# Approximate values from a learned model for known or invented materials (not calculations)

With ML-r2SCAN+rVV10 with HSE06 band edges, we obtain for P4/mmm FePt(001) on C2/c Ba2ZnO3(001) (remark: this method failed a lab check) an electron Schottky barrier of 1.20 eV.